Compound	Space group	Functional	Remark	top zone-centre optical mode [cm^-1]
trigonal SrBiNbO6	No. 163	ML-PBEsol+U	without LO-TO splitting	658